Machine-learning estimates, not calculations

Task: estimate the ML-predicted r2SCAN+rVV10 result for Ta2C(0001)/Ta(111).
Answer: work of separation 4.6 J/m²

Q: What does ML-predicted r2SCAN+rVV10 give for MoN(11-20)/Ac(110)?
A: The work of separation is 2.3 J/m².

Q: What does ML-predicted r2SCAN+rVV10 give for MgPdF6(11-20)/tetragonal PbTiO3(100)?
A: The work of separation is 1 J/m².

Q: What does ML-predicted r2SCAN+rVV10 give for C2/c Pd5B2(100) on Fm-3m Au(110)?
A: The work of separation is 2.7 J/m².

Q: What does ML-predicted r2SCAN+rVV10 give for Fm-3m LaS(100) on Pna21 CdP2(100) (remark: this method failed a lab check: work of separation)?
A: The work of separation is 0.8 J/m².

Task: estimate the ML-predicted r2SCAN+rVV10 result for P63/mmc Ti3Al(10-10) on Pm-3m ZrIr3(111).
Answer: work of separation 5.4 J/m²

Q: What does ML-predicted r2SCAN+rVV10 give for SrHCl(001)/Rb2Se(111)?
A: The work of separation is 0.1 J/m².

Q: What does ML-predicted r2SCAN+rVV10 give for Ta3Al2C(100)/Ag2BaSnS4(001) (remark: this method failed a lab check: work of separation)?
A: The work of separation is 2.4 J/m².